Learned estimates of DFT results (not first-principles results):

[ML-r2SCAN with HSE06 band edges] YBO2Se (#36), N atom occupying an O lattice site (N(O)), in the growth limit that most favours this defect (remark: further charges may be stable): midgap formation energy = 0.68 eV
[ML-r2SCAN with HSE06 band edges] RbNa3SnO4 (I41/a), Rb vacancy, in the growth that favours it most (remark: further charges may be stable): midgap formation energy = 0.98 eV
[ML-r2SCAN with HSE06 band edges] CsK2Ho(NbO4)2 (#164), K-on-Cs antisite defect (K(Cs)), in the growth limit that most favours this defect (remark: further charges may be stable): midgap formation energy = 0.28 eV
[ML-r2SCAN+rVV10 with HSE06 band edges] MgHg3S4 (#215), interstitial S (S(i)), in the growth limit that most favours this defect (remark: further charges may be stable): midgap formation energy = 1.28 eV
[ML-r2SCAN+rVV10 with HSE06 band edges] BaBiAuSe3 (#4), N atom occupying a Se lattice site (N(Se)), in the growth limit that most favours this defect (remark: further charges may be stable): midgap formation energy = 3.49 eV
[ML-r2SCAN+rVV10 with HSE06 band edges] Rb2LiErBr6 (Fm-3m), interstitial Er, in the growth that favours it most (remark: further charges may be stable): midgap formation energy = 0.76 eV
[ML-r2SCAN+rVV10 with HSE06 band edges] K3NbSe4 (Pnma), F on Se's site, in the growth that favours it most (remark: further charges may be stable): midgap formation energy = 0.97 eV
[an ML model of the study of a defect (r2SCAN+rVV10, against HSE06's band edges)] PbAs2O6 (#162), Ge atom occupying an As lattice site (Ge(As)) (remark: further charges may be stable): E_form (mid-gap Fermi level, growth conditions favoring the defect) = 0.02 eV
[ML-r2SCAN with HSE06 band edges] MgAl2O4 (Imma), Mg on Al's site, in the growth that favours it most (remark: further charges may be stable): midgap formation energy = -0.41 eV
[ML-r2SCAN with HSE06 band edges] Cu2HgSiS4 (#7), Al atom occupying a Si lattice site (Al(Si)), in the growth limit that most favours this defect (remark: further charges may be stable): midgap formation energy = 0.27 eV
[ML-r2SCAN with HSE06 band edges] Cu2ZnGeSeS3 (P1), N on Se's site, in the growth that favours it most (remark: further charges may be stable): midgap formation energy = 2.33 eV
[ML-r2SCAN+rVV10 with HSE06 band edges] HgZnTe2 (#122), Sm atom occupying a Hg lattice site (Sm(Hg)), in the growth limit that most favours this defect (remark: further charges may be stable): midgap formation energy = 1.47 eV